According to ML-DFT-r2SCAN, GdSbO4 (P-1) has a ΔEf of -2.54 eV per atom.

At the ML-r²SCAN+rVV10 level, GeSiS3 (C2/c) shows a predicted bandgap of 2.12 eV.

At the ML-DFT-HSE06 level, the point defect Li_Mg in MgHg2Se3 (Imm2) (remark: further charges may be stable) shows a (0/-1) thermodynamic transition level above the valence band edge of 0.02 eV.

According to ML-DFT-r2SCAN, Hf2Zr2AlGaC2 (Pmmn) has a bulk modulus of 148 GPa.

At the ML-r²SCAN with HSE06 band edges level, the point defect Vac_O in Fe2O3 (R-3c) (optimal growth conditions for forming the defect) (remark: further charges may be stable) shows a formation energy for EF in the middle of the band gap of 1.08 eV.

According to ML-r²SCAN with HSE06's shift, Ga0.61Al0.3In0.09Ox glass (remark: a learned potential made the glass; this method failed a lab check) has a predicted Tauc optical gap of 3.53 eV.

According to an ML model of a dielectric-dependent hybrid + spin-orbit coupling, the β-Ga1.25Al0.75O3–β-Al0.75In0.5Ga0.75O3 heterointerface on β-Al1.5In0.5O3(−201) (remark: this method failed a lab check) has a conduction-band offset (β-Al0.75In0.5Ga0.75O3 minus β-Al0.75Ga1.25O3) of -0.33 eV.

According to an ML model of the study of a defect (r²SCAN+rVV10, against HSE06's band edges), the point defect H_i in Na2TaNbO4 (Pmma) (remark: further charges may be stable) has an E_form (mid-gap Fermi level, growth conditions favoring the defect) of 2.69 eV.

According to ML-DFT-r2SCAN, PbZnF6 (R-3) has a high-frequency dielectric constant of 2.65.

At the ML-DFT-r2SCAN level, the TiGa3–4H-SiC(000-1) interface shows an interfacial energy of 1.49 J m-2.

According to ML-r²SCAN+rVV10, SrIr2Ag2 (I4/mmm) has a bulk modulus of 111 GPa.

According to ML-DFT-r2SCAN, a-SiO2/TaO_x/a-HfO2 (3.6×10¹⁴ Ta atoms/cm² in the interlayer) (remark: a learned potential made the glass; this method failed a lab check; the HfO2 is largely crystalline) has a ΔVt of -0.220 V.